Surrogate-model predictions

compound, space group, case, theory, migration barrier [eV]
zinc-blende gallium arsenide, -, "migration of the Cl_As–V_As pair, 3+ charge state", ML-predicted DFT (r2SCAN), 2.35
ordered zinc-blende In₀.₅Ga₀.₅As, -, "manganese diffusing interstitially, 3+ charge state", ML-DFT (r2SCAN), 0.87
SiC, F-43m, "vanadium migration by the vacancy mechanism, 3C, on Si's site, paired with a vacancy of Si, charge 0", ML-estimated DFT (r2SCAN), 4.99
rhombohedral lanthanum aluminate, -, "nitrogen diffusing interstitially, 3- charge state", estimated DFT (r2SCAN), 1.66
tetragonal zirconia, -, "arsenic diffusing interstitially, 5+ charge state", ML-estimated DFT (r2SCAN), 2.7
zinc-blende ZnTe, -, "indium diffusing interstitially, 3+ charge state", surrogate DFT (r2SCAN), 1.23
bixbyite scandium oxide, -, "tantalum diffusing interstitially, 5+ charge state", surrogate DFT (r2SCAN), 2.51
orthorhombic yttrium fluoride, -, "zirconium diffusing interstitially, 2+ charge state", ML-DFT (r2SCAN), 1.87